Formula, Symmetry, Functional, Second-order elastic constant C12 [GPa]
rhombohedral RuRh₂IrGa₄, R3̄m, ML-DFT (r2SCAN), 162
tetragonal Ba₆Sr₉Si₄Ir₅, I4/m, ML-DFT (r2SCAN), 20
tetragonal Zn₄BeSe₅, I4̄, ML-r2SCAN+rVV10, 49
orthorhombic CaMgMn₂Ga₁₂, Cmcm, ML-DFT (r2SCAN), 37
Mo3Bi, P4/nmm, ML-DFT (r2SCAN), 71
Ho2NbVO8, P21/c, ML-DFT (r2SCAN), 101
monoclinic Ta₂MnC₂, C2/c, ML-DFT (r2SCAN), 126
orthorhombic HfFeRuSi, Pnnm, ML-DFT (r2SCAN), 152
orthorhombic RhGe₃, Pnma, ML-DFT (r2SCAN), 79
Sr2Cu2Al3, C2/m, ML-DFT (r2SCAN), 33
cubic Na₂Cu, Fd3̄m, ML-DFT (r2SCAN), 14
hexagonal ZrAuMg, P6̄2m, ML-DFT (r2SCAN), 77
Ti2La3, P4/m, ML-DFT (r2SCAN), 28
BaHfAu2Si2, P-6m2, ML-DFT (r2SCAN), 80
trigonal LiLa₇Ti₁₂O₃₅, P3̄m1, ML-DFT (r2SCAN), 118
orthorhombic KMg₂(PO₃)Cl₂, Imm2, ML-DFT (r2SCAN), 27
rhombohedral MnNiCu₂Al₄, R3̄m, ML-DFT (r2SCAN), 90
tetragonal Ba₉Y₅Mg₁₂Ni₆, P4/mmm, ML-DFT (r2SCAN), 18
PuMn3O8, P21, ML-r2SCAN+U, 124
hexagonal Ta₃AsSe₂, P6̄2m, ML-DFT (r2SCAN), 95
monoclinic CsUO₂(CO₃)Cl, P2₁/c, ML-DFT (r2SCAN), 15
monoclinic CeAl₅N₆, C2/m, ML-DFT (r2SCAN), 126
Sr2Pt4Sn3Ga, P-4m2, ML-DFT (r2SCAN), 58
La8GeP3S4, Cm, ML-r2SCAN+rVV10, 34
triclinic YTi₂CdN₄O₁₄, P1̄, ML-r2SCAN+U, 48
orthorhombic La₃PtIn₃Ga₂, Pmn2₁, ML-DFT (r2SCAN), 47
tetragonal Pd₂As, P4/nmm, ML-DFT (r2SCAN), 130
orthorhombic Sr₄Mg₃Cu, Pmm2, ML-DFT (r2SCAN), 15
monoclinic Sr₃Rh₂Zn₄, C2/m, ML-DFT (r2SCAN), 37
hexagonal RuCu₃, P6₃/mmc, ML-DFT (r2SCAN), 152
trigonal Sc₄FeZn₃, P3̄c1, ML-DFT (r2SCAN), 55
orthorhombic Sr₃Mg₄Ag₄, Immm, ML-DFT (r2SCAN), 35